Wherever a method is named below, the value is a machine-learned estimate of what it would give, not a calculation or measurement. Some random noise has been added.

Within the ML-estimated HSE06 approximation, the binding energy (cost of moving the two defects far apart, all species neutral) for Pt at a site normally held by Si paired with the Sb-on-N substitution at nearest-neighbour distance in Si3N4 (P63/m) takes the value 3.6 eV.
Applied to the 1NN complex of a single Fe adatom with the Sr-on-Mo substitution in monolayer MoSe2, ML-estimated HSE06 gives the defect-pair binding energy (all species neutral, positive for attraction) as 1.9 eV.
The ML-estimated r2SCAN+rVV10 work of adhesion (energy per area to part the interface into relaxed surfaces, leaving the impurity where the energy is lower) for the interface between Au(001) and delafossite-type PtCoO2(01-12) containing 1.10 ML of Cr (remark: this method has passed no lab check, and failed one on pairs that react) is about 3.1 J/m2.
Within ML-estimated HSE06, the attachment energy (one extra neutral interstitial joining a neutral cluster, positive if bound) for the complex formed when the H_i defect joins the vacancy-centred Al4V cluster in Si comes to 1.7 eV.
Entry for an added Pt atom on top of the layer with an extra B atom on the monolayer as its nearest neighbour in monolayer WSe2: ML-estimated HSE06 defect-pair binding energy (all species neutral, positive for attraction) = about 0.92 eV.
Turning to the 1NN complex of substitutional P on the N site with an extra Cl atom between lattice sites in GaN (P63mc), the ML-estimated HSE06 neutral complex binding energy amounts to about 1.2 eV.
Question: For Mn at an interstitial site attached to a dopant-vacancy complex of composition S3V in Si (Fd-3m) (remark: all defects neutral), what is the binding energy of the added interstitial in ML-estimated HSE06? Answer: 1.25 eV.
When the vacancy-centred Sn3V cluster in Si with an extra Sc atom between lattice sites attached (remark: all defects neutral) is treated with ML-estimated HSE06, the incremental interstitial binding energy is about 1.6 eV.
The relaxed separation work (lower of the values for leaving the impurity on the film or on the substrate) that ML-estimated r2SCAN assigns to an overlayer of Au(111) on Si-ended La2SiO5(010) (X1 oxyorthosilicate structure) with an amount of Zr equivalent to 3/4 ML at the buried interface (remark: not checked against measurements) is about 1.1 J/m2.
